Learned estimates of DFT results for real and hypothetical materials (not calculations).

Crystal & Symmetry & Case & Method & Remark & Formation energy with Fermi level in mid gap [eV] \\
\hline
Dy5W(BO3)6 & P-1, no. 2 & B-site vacancy (VB), in the growth limit that most favours this defect & ML-r2SCAN with HSE06 band edges & further charges may be stable & 1.51 \\
Ca2TeO3 & P2_1/c, no. 14 & native O interstitial (O_i), in the growth limit that most favours this defect & ML-r2SCAN+rVV10 with HSE06 band edges & further charges may be stable & 0.86 \\
MgZnSiO4 & Imma, no. 74 & native O interstitial (O_i), in the growth limit that most favours this defect & ML-r2SCAN with HSE06 band edges & further charges may be stable & 3.73 \\
CaB4S7 & Pmn2_1, no. 31 & Fe-on-Ca substitution (FeCa), in the growth limit that most favours this defect & ML-r2SCAN with HSE06 band edges & further charges may be stable & 1.15 \\